# Properties predicted by machine learning (not calculations)

compound, functional, remark, work of separation [J m-2]
bilayer TaI2, ML-r2SCAN+rVV10, this method failed a lab check, 0.255
bilayer MgAsSe3, ML-r2SCAN+rVV10, this method failed a lab check, 0.242
bilayer BaHI, ML-r2SCAN+rVV10, this method failed a lab check, 0.271
bilayer TbTe3, ML-r2SCAN+rVV10, this method failed a lab check, 0.388